{"compound": "monoclinic Ag₂PdV₂O₈", "space_group": "C2/m", "method": "ML-DFT-r2SCAN", "estimated band gap [eV]": 1.01}
{"compound": "a-ZrO₂ with an Ag₃Bi overlayer", "method": "ML-DFT-r2SCAN", "remark": "a learned potential made the glass; this method failed a lab check", "effective work function [eV]": 4.20}
{"compound": "monoclinic MnTl₃SnF₉", "space_group": "Cc", "method": "ML-DFT-HSE06", "estimated band gap [eV]": 4.27}
{"compound": "(ZnO)₀.₅₂(SnO₂)₀.₃₂₄(Ga₂O₃)₀.₁₀₄(Nb₂O₅)₀.₀₅₂ glass", "method": "ML-r²SCAN+rVV10", "remark": "a learned potential made the glass", "formation energy [eV/atom]": -1.87}
{"compound": "cubic Mg₃Mn₂Si₁₈", "space_group": "Fd3̄m", "system": "(110) slab", "method": "ML-DFT-r2SCAN", "surface energy [J/m2]": 1.17}
{"compound": "a-Al₂O₃ with a ReRu₃ overlayer", "method": "ML-DFT-r2SCAN", "remark": "a learned potential made the glass", "unrelaxed work of separation [J/m²]": 1.62}
{"compound": "La4Mn3O12", "space_group": "C2/m", "method": "ML-DFT-r2SCAN", "static dielectric constant": 31.3}
{"compound": "In0.6875Al0.3125As0.875P0.125/In0.4375Ga0.5625As on AlP(001)", "method": "ML-HSE06 + spin-orbit coupling", "remark": "this method failed a lab check", "electron barrier from the first layer into the second [eV]": -0.05}